At the ML-r²SCAN with HSE06 band edges level, a CuTe/H-terminated diamond (111) Schottky junction (remark: this method failed a lab check) shows a Φ_Bn of 4.84 eV.
According to ML-r²SCAN with HSE06 band edges, ScGa2 on Ga2AsP(001) (remark: this method failed a lab check) has a Φ_Bn of 0.85 eV.
According to ML-r²SCAN with HSE06 band edges, TiAl3 on AlGaN2(10-10) (remark: this method failed a lab check) has a Φ_Bn of 1.39 eV.
According to ML-r²SCAN with HSE06 band edges, a NbCr2/3C-SiC (100) Schottky junction (remark: this method failed a lab check) has a Φ_Bn of 0.38 eV.
At the ML-r²SCAN with HSE06 band edges level, an YIn3/Ga2AsP (001) Schottky junction (remark: this method failed a lab check) shows a Φ_Bn of 0.75 eV.
According to ML-r²SCAN with HSE06 band edges, an AuGa/InAlP2 (001) Schottky junction (remark: this method failed a lab check) has a Φ_Bn of 1.26 eV.
At the ML-r²SCAN with HSE06 band edges level, a Ti3Cu4/O-terminated diamond (100) Schottky junction (remark: this method failed a lab check) shows a Φ_Bn of 2.95 eV.
At the ML-r²SCAN with HSE06 band edges level, a ScNiSi/AlGaN2 (000-1) Schottky junction (remark: this method failed a lab check) shows a Φ_Bn of 1.86 eV.
At the ML-r²SCAN with HSE06 band edges level, a PdTe/Ge (100) Schottky junction (remark: this method failed a lab check) shows a Φ_Bn of 0.67 eV.
According to ML-r²SCAN with HSE06 band edges, an YCu5/AlSb (110) Schottky junction (remark: this method failed a lab check) has a Φ_Bn of 0.76 eV.
According to ML-r²SCAN with HSE06 band edges, YIr on InP(001) (remark: this method failed a lab check) has a Φ_Bn of 0.08 eV.
At the ML-r²SCAN with HSE06 band edges level, a HfB2/ZnS (001) Schottky junction (remark: this method failed a lab check) shows a Φ_Bn of 0.91 eV.
According to ML-r²SCAN with HSE06 band edges, an Ir2Si/AlGaN2 (0001) Schottky junction (remark: this method failed a lab check) has a Φ_Bn of 2.06 eV.
At the ML-r²SCAN with HSE06 band edges level, ScIr2 on AlGaAs2(001) (remark: this method failed a lab check) shows a Φ_Bn of 0.65 eV.
At the ML-r²SCAN with HSE06 band edges level, a NbO/AlP (110) Schottky junction (remark: this method failed a lab check) shows a Φ_Bn of 0.82 eV.
According to ML-r²SCAN with HSE06 band edges, a Mo/H-terminated diamond (111) Schottky junction (remark: this method failed a lab check) has a Φ_Bn of 4.49 eV.
At the ML-r²SCAN with HSE06 band edges level, a TiZn2/ZnSe (110) Schottky junction (remark: this method failed a lab check) shows a Φ_Bn of 0.79 eV.
According to ML-r²SCAN with HSE06 band edges, a Ta2B/GaP (110) Schottky junction (remark: this method failed a lab check) has a Φ_Bn of 1.05 eV.
At the ML-r²SCAN with HSE06 band edges level, an YIr/Si (100) Schottky junction, with interfacial Ga (remark: this method failed a lab check) shows a Φ_Bn of 0.30 eV.
According to ML-r²SCAN with HSE06 band edges, La2Ni3 on β-Ga2O3(100) (remark: this method failed a lab check) has a Φ_Bn of 0.04 eV.
At the ML-r²SCAN with HSE06 band edges level, a VCoSi/AlGaAs2 (110) Schottky junction (remark: this method failed a lab check) shows a Φ_Bn of 0.80 eV.
At the ML-r²SCAN with HSE06 band edges level, an YRh5/β-Ga2O3 (100) Schottky junction (remark: this method failed a lab check) shows a Φ_Bn of 0.33 eV.
According to ML-r²SCAN with HSE06 band edges, a LaPb3/SiGe (100) Schottky junction (remark: this method failed a lab check) has a Φ_Bn of 0.39 eV.
According to ML-r²SCAN with HSE06 band edges, a C49-TiSi2/ZnO (0001) Schottky junction (remark: this method failed a lab check) has a Φ_Bn of -0.78 eV.
At the ML-r²SCAN with HSE06 band edges level, a Hf5Ge3/AlGaSb2 (001) Schottky junction (remark: this method failed a lab check) shows a Φ_Bn of 0.53 eV.
According to ML-r²SCAN with HSE06 band edges, a NiAs/SiGe (100) Schottky junction (remark: this method failed a lab check) has a Φ_Bn of 0.72 eV.
According to ML-r²SCAN with HSE06 band edges, a V3Rh/c-BN (001) Schottky junction (remark: this method failed a lab check) has a Φ_Bn of 3.34 eV.
At the ML-r²SCAN with HSE06 band edges level, a Hf2Ni/F-terminated diamond (110) Schottky junction (remark: this method failed a lab check) shows a Φ_Bn of 0.79 eV.
At the ML-r²SCAN with HSE06 band edges level, a Nb3Ga2/c-BN (110) Schottky junction (remark: this method failed a lab check) shows a Φ_Bn of 2.99 eV.
At the ML-r²SCAN with HSE06 band edges level, Pt3Sn on 4H-SiC(0001) (remark: this method failed a lab check) shows a Φ_Bn of 1.81 eV.
According to ML-r²SCAN with HSE06 band edges, an Y2C/Si (110) Schottky junction (remark: this method failed a lab check) has a Φ_Bn of 0.40 eV.
At the ML-r²SCAN with HSE06 band edges level, a TiGa3/3C-SiC (100) Schottky junction (remark: this method failed a lab check) shows a Φ_Bn of 0.37 eV.